Estimates, from a fitted model

For each compound: ML-estimated band gap [eV]; ML-estimated formation enthalpy [eV atom⁻¹]; ML-estimated Debye temperature Θ_D [K]; ML-estimated bulk modulus B [GPa]
RbSiAsS is 2.12, -0.80, 189, 22.3
C3In4 (R-3m, no. 166) is 0.80, 0.55, 309, 100
InO8TbV2 is 3.09, -2.69, 403, 121
Se7Te5Zn6 is 1.34, -0.43, 230, 54
Br5N3 is 2.69, 0.27, 124, 9.1
Li0.6Na0.4F is 11.83, -3.13, 575, 56
CsIn3S5 is 2.58, -0.95, 198, 29.1
Ag3GeNb3O15Sr4 is 3.25, -2.51, 350, 109
KSbTe1.4S0.6 is 0.88, -0.62, 158, 19.2
Tc2W2O11 is 1.42, -1.85, 332, 91
Cs2Ge3O8Zn is 5.00, -2.02, 295, 47.7
AgEuHoS3 (Pnma, no. 62) is 1.99, -1.86, 242, 58
BeBAs2 is 1.33, -0.17, 523, 107
ZnIn0.02Al0.98AsS is 2.51, -0.82, 348, 75
AlBa6Cl5Ga2Se8 is 2.97, -2.03, 201, 36.5
Br3Cl3Cs2Sn is 3.52, -1.63, 121, 10.5
Sr3Nb2Se4S16 is 1.75, -0.94, 236, 29.6
Te2TlY is 1.03, -1.18, 166, 32.6
S3Tl2 is 1.67, -0.24, 142, 23.9
CoI3O9 is 3.08, -0.49, 254, 35.0
CuIn0.5Al0.5GeS4 (I-4) is 2.36, -0.68, 299, 50.0
La0.6Ce0.4GaO3 is 2.79, -3.09, 454, 155
HgKTbTe3 is 1.60, -1.08, 140, 23.7
Cl3Ge3H4MnN2 is 3.24, -0.64, 219, 20.2
Na2Ge1.8Sn0.2Se5 is 2.27, -0.69, 174, 19.6
K2SeBr5.96N0.04 is 2.06, -0.96, 144, 16.4
LiCrAs2O7 (P21) is 2.98, -1.83, 478, 70
ZnPbN2 is 0.74, 0.22, 348, 126
HgSc2Se4 (Fd-3m, no. 227) is 1.02, -1.41, 199, 70
As2Pd3S7.76Se0.24 is 1.77, -0.26, 190, 19.2
RbAg2SbS3.2O0.8 is 2.15, -0.57, 176, 28.0
Al10YSbP6Te6 is 1.49, -0.75, 275, 47.9